Values estimated by a neural network for possibly hypothetical materials (not simulated directly):

Formula, Symmetry, Case, Method, Phonon frequency below which 90% of the heat is carried [cm-1]
InPTe, "Cm, no. 8", at T = 300 K, ML-r²SCAN+rVV10, 84
Ca₃GeO₅, "P6₃mc, no. 186", at T = 300 K, ML-r2SCAN, 211
Re₃HSe₄, "P1̄, no. 2", at T = 300 K, ML-r2SCAN, 70.1
PaS₃, "R3̄m, no. 166", at T = 300 K, ML-r²SCAN+rVV10, 100
In7AlSb8, F-43m, at 300 K, ML-r²SCAN+rVV10, 60.2
Ca2Cu2GaF12, P-1, at 300 K, ML-r2SCAN, 229
Zr₃Se₃N₂, "Cm, no. 8", at T = 300 K, ML-r2SCAN, 155
SrB5O7F3, Cmc21, at 300 K, ML-r2SCAN, 592
MgVO₂(AsO₄), "P2₁/c, no. 14", at T = 300 K, ML-r2SCAN, 205
LiGdTe₂, "I4̄m2, no. 119", at T = 300 K, ML-r2SCAN, 84
Li₄GeO₄, "Cmcm, no. 63", at T = 300 K, ML-r2SCAN, 212
BaAl₄S₇, "Pmn2₁, no. 31", at T = 300 K, ML-r2SCAN, 355
InSbSe, "Pm, no. 6", at T = 300 K, ML-r²SCAN+rVV10, 69.9
KLaMo₂O₈, "P4̄3m, no. 215", at T = 300 K, ML-r2SCAN, 191
RbO, "P2₁/c, no. 14", at T = 300 K, ML-r2SCAN, 109
YMo₂CrO₉, "Cccm, no. 66", at T = 300 K, ML-r2SCAN, 226
CsUBr₃, "P6₃/mmc, no. 194", at T = 300 K, ML-r²SCAN+U+rVV10, 130
CuBe₃S₄, "R3m, no. 160", at T = 300 K, ML-r2SCAN, 231
Ge₂O₃F₂, "P1̄, no. 2", at T = 300 K, ML-r2SCAN, 236
Ba3Ge6O9N4, P3, at 300 K, ML-r2SCAN, 152
Ca5PdS6, C2/m, at 300 K, ML-r2SCAN, 178
ScZn₃In₂Ag₃Se₉, "I4̄2m, no. 121", at T = 300 K, ML-r²SCAN+rVV10, 92
RaAl₄S₇, "Pmn2₁, no. 31", at T = 300 K, ML-r2SCAN, 356
Lu₄In₂O₉, "P3̄c1, no. 165", at T = 300 K, ML-r2SCAN, 107
Hg₂W₂O₇, "P1̄, no. 2", at T = 300 K, ML-r2SCAN, 361
BaVO₂(PO₄), "P2₁/c, no. 14", at T = 300 K, ML-r2SCAN, 199
Mg2CdS3, Cmc21, at 300 K, ML-r2SCAN, 116
CuInCr₄Se₈, "F4̄3m, no. 216", at T = 300 K, ML-r2SCAN, 102
ScAgTe₂O₈, "Cc, no. 9", at T = 300 K, ML-r2SCAN, 214
AsVO₅, "P2₁2₁2₁, no. 19", at T = 300 K, ML-r2SCAN, 209
MgSc₂Fe₄SiO₁₁, "R3̄, no. 148", at T = 300 K, ML-r2SCAN, 179
CdHfN₂, "P3m1, no. 156", at T = 300 K, ML-r2SCAN, 231